Estimates for ideal, clean interfaces

1. Pd (111) on anti-anatase-type Mo2N (101): ML-predicted r2SCAN+rVV10 (remark: this method has passed no lab check, and failed one on pairs that react) work of separation 3.69 J/m²
2. Fe2B (101) (I4/mcm) with a Pt (111) (Fm-3m) overlayer: ML-predicted r2SCAN+rVV10 work of separation 4.46 J/m²
3. LaAlO3 (10-14) (R-3c) with a ZrIr3 (110) (Pm-3m) overlayer: ML-predicted r2SCAN+rVV10 (remark: this method failed a lab check: work of separation) work of separation 2.12 J/m²
4. SrRuO3 (100) (Pnma) with a Ta2B (101) (I4/mcm) overlayer: ML-predicted r2SCAN+rVV10 work of separation 4.1 J/m²
5. Os(0001) on SiC(10−10) (4H structure): ML-predicted r2SCAN+rVV10 (remark: this method failed its lab check) work of separation 3.39 J/m²
6. R-3c Ni3C(11-23) on Pnma Cr3C2(001): ML-predicted r2SCAN+rVV10 work of separation 4.56 J/m²
7. CaCrO4 (110) (I41/amd) with a 4H SiC (10-10) overlayer: ML-predicted r2SCAN+rVV10 work of separation 2.17 J/m²
8. IrF3 (01-12) (R-3c) with a Ru5Si3 (110) (Pbam) overlayer: ML-predicted r2SCAN+rVV10 (remark: this method failed a lab check: work of separation) work of separation 1.95 J/m²
9. SrIn2P2 (0001) (P63/mmc) with a ZrO2 (111) (Fm-3m) overlayer: ML-predicted r2SCAN+rVV10 work of separation 0.9 J/m²
10. V5Si3 (110) (I4/mcm) with a TiW (110) (Fd-3m) [bcc (110)] overlayer: ML-predicted r2SCAN+rVV10 work of separation 4.93 J/m²
11. Ca3WO6 (10-1) (P21/c) with a Ti2AlC (0001) (P63/mmc) overlayer: ML-predicted r2SCAN+rVV10 (remark: this method failed a lab check: work of separation) work of separation 3.04 J/m²
12. Ti5Se4 (100) (I4/m) with a Co2FeAl (111) (Fm-3m) overlayer: ML-predicted r2SCAN+rVV10 work of separation 2.75 J/m²
13. Zr5Ge3 (10-10) (P63/mcm) with a TiTe2 (0001) (P-3m1) overlayer: ML-predicted r2SCAN+rVV10 work of separation 1.97 J/m²
14. BaB2Se6 (001) (Cmce) with a Ge (110) (Fd-3m) overlayer: ML-predicted r2SCAN+rVV10 work of separation 0.59 J/m²
15. Pm-3m TbMg(100) on P4/nmm BiOBr(001): ML-predicted r2SCAN+rVV10 (remark: this method failed a lab check: work of separation) work of separation 1.72 J/m²
16. Fm-3m CdO(100) on I4/mmm Sr2TiO4(001): ML-predicted r2SCAN+rVV10 work of separation 0.99 J/m²
17. C2/m TaSb2(10-1) on I4/mcm W5Si3(110): ML-predicted r2SCAN+rVV10 work of separation 1.96 J/m²
18. AgYTe2 (001) (P-421m) with a PbTe (100) (Fm-3m) overlayer: ML-predicted r2SCAN+rVV10 work of separation 0.4 J/m²
19. P-3m1 CaZn2P2(0001) on Pbam Pb3O4(100): ML-predicted r2SCAN+rVV10 work of separation 0.75 J/m²
20. PtSn2 (110) (Fm-3m) with a TaSb2 (001) (C2/m) overlayer: ML-predicted r2SCAN+rVV10 work of separation 2.04 J/m²
21. K2MgH4 (001) (I4/mmm) with a Ti (10-11) (P63/mmc) overlayer: ML-predicted r2SCAN+rVV10 (remark: this method failed a lab check: work of separation) work of separation 0.89 J/m²
22. RbBr (100) (Fm-3m) with a Nd (0001) (P63/mmc) overlayer: ML-predicted r2SCAN+rVV10 (remark: this method failed a lab check: work of separation) work of separation 0.28 J/m²
23. Ir (111) on berlinite-type GaPO4 (01−12): ML-predicted r2SCAN+rVV10 (remark: this method failed a lab check: a work of adhesion's change between two substrates) work of separation 1.03 J/m²
24. PbZrO3 (001) (Pbam) with an AgLaOS (001) (P4/nmm) overlayer: ML-predicted r2SCAN+rVV10 work of separation 1.27 J/m²